Estimates for ideal, clean interfaces

Crystal, Method, W_sep [J/m²]
P63/mmc AuSn(0001) on P63/mmc Zr3Al3C5(0001), ML-r²SCAN+rVV10, 2.19